Estimates for ideal, clean interfaces

{"formula": "R-3m RbSmSe₂ (10-14) deposited on Fm-3m K₂Pt (110)", "xc": "ML-r2SCAN+rVV10", "work of separation W_sep [J/m²]": 0.54}
{"formula": "Im-3m Li (100) deposited on Fm-3m KI (100)", "xc": "ML-r2SCAN+rVV10", "remark": "this method failed a lab check: work of separation", "work of separation W_sep [J/m²]": 0.25}
{"formula": "I4/mmm VNi₃ (001) deposited on P-3m1 NiTe₂ (0001)", "xc": "ML-r2SCAN+rVV10", "work of separation W_sep [J/m²]": 2.4}
{"formula": "Fm-3m Cs₂PbCl₆ (100) deposited on Fm-3m NaI (100)", "xc": "ML-r2SCAN+rVV10", "work of separation W_sep [J/m²]": 0.11}
{"formula": "Im-3m Ta (110) deposited on I-42d ZnGeAs₂ (100)", "xc": "ML-r2SCAN+rVV10", "remark": "this method failed a lab check: work of separation", "work of separation W_sep [J/m²]": 3.06}
{"formula": "Pm-3m BaMoO3(110) on I4/mmm Tb2O2Te(103)", "xc": "ML-r2SCAN+rVV10", "remark": "this method failed a lab check: work of separation", "work of separation W_sep [J/m²]": 1.29}
{"formula": "Cmcm BaPd (010) deposited on Pnma GeS (100)", "xc": "ML-r2SCAN+rVV10", "remark": "this method failed a lab check: work of separation", "work of separation W_sep [J/m²]": 0.95}
{"formula": "I-42d AgInSe2(110) on I-43m Li3NbO4(110)", "xc": "ML-r2SCAN+rVV10", "work of separation W_sep [J/m²]": 0.6}
{"formula": "I4/mcm Ir₃Si (101) deposited on I4/mcm V₅Si₃ (101)", "xc": "ML-r2SCAN+rVV10", "work of separation W_sep [J/m²]": 5.02}
{"formula": "I-4 Ni₃P (110) deposited on P6₃/mmc Ti₂GaN (0001)", "xc": "ML-r2SCAN+rVV10", "work of separation W_sep [J/m²]": 4.65}
{"formula": "Pm-3m TmIn3(111) on I41md NbP(001)", "xc": "ML-r2SCAN+rVV10", "work of separation W_sep [J/m²]": 3.2}
{"formula": "P4/nmm ZrS (001) deposited on Pnma SrIn₂O₄ (001)", "xc": "ML-r2SCAN+rVV10", "remark": "this method failed a lab check: work of separation", "work of separation W_sep [J/m²]": 1.06}
{"formula": "Cmcm ScGe(010) on I4/m Ti5Se4(100)", "xc": "ML-r2SCAN+rVV10", "work of separation W_sep [J/m²]": 0.81}
{"formula": "Ca (001) in contact with YAlO₃ (001)", "xc": "ML-r2SCAN+rVV10", "remark": "this method failed a lab check: a work of adhesion's change between two substrates", "work of separation W_sep [J/m²]": 1.18}
{"formula": "Pm-3m Cu3Au(110) on Fd-3m Ge(100)", "xc": "ML-r2SCAN+rVV10", "remark": "this method failed a lab check: work of separation", "work of separation W_sep [J/m²]": 2.24}
{"formula": "Pm-3m PrCd(100) on I4/mcm Hf2Ge(112)", "xc": "ML-r2SCAN+rVV10", "work of separation W_sep [J/m²]": 2.69}
{"formula": "P6₃/mmc C (0001) deposited on P6₃/mcm Ti₅Si₃ (0001)", "xc": "ML-r2SCAN+rVV10", "work of separation W_sep [J/m²]": 1.51}
{"formula": "Pm-3m TbZn(100) on Pnma GeS(001)", "xc": "ML-r2SCAN+rVV10", "remark": "this method failed a lab check: work of separation", "work of separation W_sep [J/m²]": 3.5}
{"formula": "I4/m Zr5Te4(100) on P42/mnm SnO2(100)", "xc": "ML-r2SCAN+rVV10", "remark": "this method failed a lab check: work of separation", "work of separation W_sep [J/m²]": 1.39}
{"formula": "P2₁/c MoO₂ (10-1) deposited on R-3m AgScO₂ (0001)", "xc": "ML-r2SCAN+rVV10", "remark": "this method failed a lab check: work of separation", "work of separation W_sep [J/m²]": 0.99}
{"formula": "P-62m Pd2Ge(11-21) on P63/mmc WSe2(0001)", "xc": "ML-r2SCAN+rVV10", "remark": "this method failed a lab check: work of separation", "work of separation W_sep [J/m²]": 0.62}
{"formula": "I4/mmm MoSi₂ (110) deposited on P6₃/mmc Cr₂AlC (0001)", "xc": "ML-r2SCAN+rVV10", "work of separation W_sep [J/m²]": 5.09}
{"formula": "Fm-3m LaH₂ (111) deposited on P6₃/mmc AuSn (10-11)", "xc": "ML-r2SCAN+rVV10", "work of separation W_sep [J/m²]": 1.83}
{"formula": "P-3m1 PtSe₂ (0001) deposited on Pnma NdGaO₃ (110)", "xc": "ML-r2SCAN+rVV10", "remark": "this method failed a lab check: work of separation", "work of separation W_sep [J/m²]": 0.46}
{"formula": "Na (110) in contact with ThO₂ (111)", "xc": "ML-r2SCAN+rVV10", "remark": "this method failed a lab check: a work of adhesion's change between two substrates", "work of separation W_sep [J/m²]": 0.37}
{"formula": "Fd-3m YPt₂ (110) deposited on P6₃/mmc Ti₂GaN (0001)", "xc": "ML-r2SCAN+rVV10", "work of separation W_sep [J/m²]": 4.58}
{"formula": "Pm-3m YMg (100) deposited on Fm-3m HoN (100)", "xc": "ML-r2SCAN+rVV10", "remark": "this method failed a lab check: work of separation", "work of separation W_sep [J/m²]": 1.99}
{"formula": "Fd-3m C(110) on Pnma GdAlO3(100)", "xc": "ML-r2SCAN+rVV10", "work of separation W_sep [J/m²]": 1.81}
{"formula": "P4/mmm BaNb₇O₉ (001) deposited on Pnma ThS₂ (100)", "xc": "ML-r2SCAN+rVV10", "remark": "this method failed a lab check: work of separation", "work of separation W_sep [J/m²]": 1.05}
{"formula": "P2₁2₁2 Pd₇Se₄ (100) deposited on P-3m1 Ti₂O (0001)", "xc": "ML-r2SCAN+rVV10", "work of separation W_sep [J/m²]": 4.3}
{"formula": "F-43m BP (110) deposited on R-3m RbNdSe₂ (10-14)", "xc": "ML-r2SCAN+rVV10", "work of separation W_sep [J/m²]": 0.58}
{"formula": "C2/m TiO(001) on Pm-3m TmTl(100)", "xc": "ML-r2SCAN+rVV10", "work of separation W_sep [J/m²]": 2.93}